Q: What does ML-DFT-r2SCAN give for the (0 1 0) surface plane of Sr3Ga2P4 in No. 15?
A: The γ_surf is 0.67 J m-2.

Task: estimate the ML-DFT-r2SCAN result for the (11-21) surface of Ni3Ag8Pd12Pt6 in P-62m.
Answer: γ_surf 1.45 J m-2

Q: What does ML-DFT (LDA) give for the (0 2 1) surface plane of Ca5Bi in No. 63?
A: The γ_surf is 0.56 J m-2.

Q: What does ML-DFT-PBEsol give for the (001) surface of VCrC2 in P4/mmm?
A: The γ_surf is 1.49 J m-2.

Task: estimate the ML-DFT-r2SCAN result for the (0001) surface plane of Cu6PdPt in No. 187.
Answer: γ_surf 1.55 J m-2

Q: What does ML-DFT-r2SCAN give for the (11-20) surface plane of Cu2ScAlO4 in No. 194?
A: The γ_surf is 1.13 J m-2.

Q: What does ML-r2SCAN+rVV10 give for the (100) surface of GeSi2O6 in C2/c?
A: The γ_surf is 1.08 J m-2.

Q: What does ML-DFT-r2SCAN give for the (1 0 0) surface plane of SrCa5Si3N8 in No. 123?
A: The γ_surf is 1.25 J m-2.

Q: What does ML-DFT-r2SCAN give for the (1 0 -3) surface plane of Sr2MnInS5 in No. 4?
A: The γ_surf is 0.50 J m-2.

Task: estimate the ML-r2SCAN+rVV10 result for the (0 0 1) surface plane of ordered SrLiSb0.5P0.5 in No. 5.
Answer: γ_surf 0.76 J m-2

Task: estimate the ML-DFT-r2SCAN result for the (1 1 0) surface plane of WZn2 in No. 139.
Answer: γ_surf 1.68 J m-2

Task: estimate the ML-DFT-r2SCAN result for the (3 1 -1) surface plane of TiNi2Pt8 in No. 12.
Answer: γ_surf 1.86 J m-2

Task: estimate the ML-DFT-r2SCAN result for the (1 1 3) surface plane of CaBe2Ge2-type HoIr2Si2.
Answer: γ_surf 1.87 J m-2

Task: estimate the ML-DFT-r2SCAN result for the (31-1) surface of Ca4SnSe4Te in C2/m.
Answer: γ_surf 0.35 J m-2

Q: What does ML-DFT-r2SCAN give for the (1 0 3) surface plane of BeB2Se4 in No. 82?
A: The γ_surf is 0.55 J m-2.

Task: estimate the ML-DFT-r2SCAN result for the (1 3 1) surface plane of YAgAl2 in No. 63.
Answer: γ_surf 1.25 J m-2